Estimates from a network trained on simulations for materials that may not exist:

Calculations on the MgBeTe$_2$(112) surface in P-4m2 with an ML model of the study of adsorption in HSE06+D4 (starting from r²SCAN's structures) yield a HSE06-D4 adsorption energy of CO of -0.8 eV.
With an ML model of the study of adsorption in HSE06 (starting from r²SCAN's structures), we obtain for the CaNi$_3$Al$_2$(010) surface in Cmmm a N adsorption energy (HSE06) of -0.8 eV.
Calculations on the LaY$_2$InC(101) surface in P4/mmm with ML-RPBE yield a DFT (RPBE) adsorption energy for H* of -0.8 eV.
With ML-RPBE, we obtain for the Rh$_5$Al$_4$Si(001) surface in P4/mmm a DFT (RPBE) adsorption energy for N* of 0.2 eV.
Calculations on the (301) surface of La5Ni2Sn in I4/mcm with ML-RPBE yield a RPBE adsorption energy of OH of -2.1 eV.
With ML-RPBE, we obtain for the Cu$_5$As$_2$(110) surface in Ibam a DFT (RPBE) adsorption energy for O* of 1.3 eV.
Calculations on the RhTcO$_4$(010) surface in Cmmm with ML-RPBE yield a DFT (RPBE) adsorption energy for H* of -0.8 eV.
Calculations on the Zr$_2$Nb$_3$Ge$_4$(010) surface in P2$_1$/c with ML-DFT-r2SCAN yield a H$_2$O adsorption energy using the regularized-restored SCAN (r²SCAN) functional of -1.1 eV.
Calculations on the Sr$_3$In$_2$O(101) surface in Cmcm with an ML model of the study of adsorption in HSE06+D4 (starting from r²SCAN's structures) yield an oxygen adsorption energy E$_{ads}$ at the HSE06-D4 level of -1.5 eV.
With an ML model of the study of adsorption in HSE06+D4 (starting from r²SCAN's structures), we obtain for the SrZnGe(10-11) surface in P6$_3$/mmc a sulfur adsorption energy E$_{ads}$ at the HSE06-D4 level of -2.2 eV.
Calculations on the (111) surface of Ca42YAl7FeAg14 in Cmmm with ML-RPBE yield a DFT (RPBE) adsorption energy for C* of 2.2 eV.
Calculations on the ThNi$_2$Ge$_2$(001) surface in I4/mmm with ML-RPBE yield a DFT (RPBE) adsorption energy for H* of -0.1 eV.